Estimates, from a fitted model

Table. ML-estimated band gap [electronvolts].
Li3In2As3 is 0.86
ScTlAs$_2$S$_6$ is 1.91
Sb0.85Zn0.15 is 0.46
Na$_2$Mo$_2$Se$_2$O$_{11}$ is 3.47
CaSrSb$_2$O$_7$ is 4.35
copper manganese nitride (CuMnN$_2$) is 1.08
B$_2$S$_7$Si$_2$ is 3.58
scandium iridium sulfide (Sc$_2$IrS$_5$) is 1.39
Y$_3$KAs$_2$S$_8$ (Pna2$_1$) is 2.12
Bi$_{0.91}$Sb$_{1.09}$Te$_2$S is 0.30
Nd2SiS5 is 2.74
Sn0.99In0.018Ga0.002As0.02S is 1.09
IH$_6$AuF$_4$O$_3$ (R3m) is 2.89
lithium sodium chloride (Li$_{0.7}$Na$_{0.3}$Cl) is 8.72
Rb2Y3AgTe6 is 1.56
cesium rubidium gadolinium sulfide (Cs$_3$RbGd$_4$S$_8$) is 3.73